BeTe(110) (F-43m)/KMgF3(100) (Pm-3m) heterojunction by ML-r²SCAN+rVV10 with HSE06 band edges → valence band offset E_v(BeTe) − E_v(KMgF3) 4.30 eV